Surrogate-model predictions for real and hypothetical materials (not calculations):

Calculations on the AlSb0.5625As0.4375/AlP0.125As0.875 heterojunction, (110) orientation, at the in-plane lattice constant of InAs with ML-HSE06 with spin–orbit coupling (remark: this method failed a lab check) yield a CBM of the second layer relative to the first layer of -0.50 eV. With ML-DFT-r2SCAN, we obtain for NiLi2Sr2Na6F14 (#64) (remark: without LO-TO splitting) a highest-frequency Γ mode without LO–TO splitting of 526 1/cm. Calculations on the (001) Rh3RuPd4Ir3Ta3 surface (#139) with ML-DFT-r2SCAN yield a surface energy σ of 1.78 J/m². With ML-DFT-HSE06, we obtain for Sn6K6Ge3Se11 (#187) a predicted energy gap of 0.88 eV. With ML-DFT-HSE06, we obtain for the (101) NiCaO2 surface (#141) (from the bulk band edges) an E_vac − E_VBM of 4.91 eV. With an ML model of the study of a defect (r2SCAN, against HSE06's band edges), we obtain for interstitial magnesium in PtSi64 (#166) (remark: further charges may be stable) a defect formation energy at mid-gap under the most favorable growth conditions of 2.14 eV. Calculations on Ba2FeF6 (Cmce) with ML-r2SCAN+U yield an E_form of -3.63 eV/atom. Calculations on melt-quenched amorphous (SiO2)0.649(B2O3)0.236(P2O5)0.115 with ML-r2SCAN+rVV10 (remark: a learned potential made the glass) yield a modulus of elasticity of 47.3 GPa.